Q: What does ML-r2SCAN give for rhombohedral NaCrSe2 (R-3m) (remark: without LO-TO splitting)?
A: The maximum zone-center phonon frequency (no LO-TO splitting) is 265 cm^-1.

Q: What does ML-r2SCAN give for trigonal SrCuSb2O5 (P-31m) (remark: without LO-TO splitting)?
A: The maximum zone-center phonon frequency (no LO-TO splitting) is 703 cm^-1.

Task: estimate the ML-r2SCAN+rVV10 result for orthorhombic Cd4Te3S (Pmm2) (remark: without LO-TO splitting).
Answer: maximum zone-center phonon frequency (no LO-TO splitting) 253 cm^-1

Q: What does ML-r2SCAN give for monoclinic RbK2PaF8 (Cm) (remark: without LO-TO splitting)?
A: The maximum zone-center phonon frequency (no LO-TO splitting) is 509 cm^-1.

Q: What does ML-r2SCAN give for triclinic LiTa5Te8O29 (P-1) (remark: without LO-TO splitting)?
A: The maximum zone-center phonon frequency (no LO-TO splitting) is 933 cm^-1.

Q: What does ML-r2SCAN give for orthorhombic Ba3Sr2Ge5O15 (Cmcm) (remark: without LO-TO splitting)?
A: The maximum zone-center phonon frequency (no LO-TO splitting) is 863 cm^-1.

Q: What does ML-r2SCAN give for monoclinic GaSnF4 (C2/m) (remark: without LO-TO splitting)?
A: The maximum zone-center phonon frequency (no LO-TO splitting) is 542 cm^-1.

Task: estimate the ML-r2SCAN result for Mg8Al7TlV8S5O35 (P-1) (remark: without LO-TO splitting).
Answer: maximum zone-center phonon frequency (no LO-TO splitting) 958 cm^-1

Q: What does ML-r2SCAN+rVV10 give for monoclinic H14C16ClO9 (P21/c) (remark: without LO-TO splitting)?
A: The maximum zone-center phonon frequency (no LO-TO splitting) is 3426 cm^-1.

Task: estimate the ML-r2SCAN result for monoclinic NiZnGe2O6 (C2/c) (remark: without LO-TO splitting).
Answer: maximum zone-center phonon frequency (no LO-TO splitting) 838 cm^-1

Task: estimate the ML-r2SCAN result for Li2CeP2 (P-3m1) (remark: without LO-TO splitting).
Answer: maximum zone-center phonon frequency (no LO-TO splitting) 371 cm^-1

Task: estimate the ML-r2SCAN result for trigonal AgAuSc2O4 (P31m) (remark: without LO-TO splitting).
Answer: maximum zone-center phonon frequency (no LO-TO splitting) 676 cm^-1

Task: estimate the ML-HSEsol result for tetragonal Ga2SbP (P-4m2) (remark: without LO-TO splitting).
Answer: maximum zone-center phonon frequency (no LO-TO splitting) 334 cm^-1

Q: What does ML-r2SCAN give for tetragonal SrNb2O5 (I-4m2) (remark: without LO-TO splitting)?
A: The maximum zone-center phonon frequency (no LO-TO splitting) is 742 cm^-1.

Task: estimate the ML-r2SCAN+rVV10 result for monoclinic Ta2Ag6Te3Se4S (Cm) (remark: without LO-TO splitting).
Answer: maximum zone-center phonon frequency (no LO-TO splitting) 344 cm^-1

Q: What does ML-r2SCAN+rVV10 give for Ca2Sc2S2O3F12 (Cm) (remark: without LO-TO splitting)?
A: The maximum zone-center phonon frequency (no LO-TO splitting) is 1236 cm^-1.

Q: What does ML-r2SCAN+U+rVV10 give for monoclinic Mn4PtO4(WO3)Cl2 (P21/m) (remark: without LO-TO splitting)?
A: The maximum zone-center phonon frequency (no LO-TO splitting) is 898 cm^-1.

Q: What does ML-r2SCAN+rVV10 give for triclinic Cs2Mg3Se4 (P1) (remark: without LO-TO splitting)?
A: The maximum zone-center phonon frequency (no LO-TO splitting) is 344 cm^-1.

Task: estimate the ML-r2SCAN+rVV10 result for trigonal LiScVCl6 (P-31c) (remark: without LO-TO splitting).
Answer: maximum zone-center phonon frequency (no LO-TO splitting) 370 cm^-1

Q: What does ML-r2SCAN give for orthorhombic ZrTi3NbSi4Ag2 (Fmm2) (remark: without LO-TO splitting)?
A: The maximum zone-center phonon frequency (no LO-TO splitting) is 426 cm^-1.

Task: estimate the ML-r2SCAN result for monoclinic ReRhSi (P21/m) (remark: without LO-TO splitting).
Answer: maximum zone-center phonon frequency (no LO-TO splitting) 422 cm^-1

Q: What does ML-r2SCAN+U give for rhombohedral Ba2InWO6 (R3m) (remark: without LO-TO splitting)?
A: The maximum zone-center phonon frequency (no LO-TO splitting) is 811 cm^-1.

Task: estimate the ML-r2SCANh result for hexagonal BaGdZn3GaO7 (P63mc) (remark: without LO-TO splitting).
Answer: maximum zone-center phonon frequency (no LO-TO splitting) 715 cm^-1

Task: estimate the ML-r2SCAN result for tetragonal Tb2Mn3Si5 (P4/mnc) (remark: without LO-TO splitting).
Answer: maximum zone-center phonon frequency (no LO-TO splitting) 432 cm^-1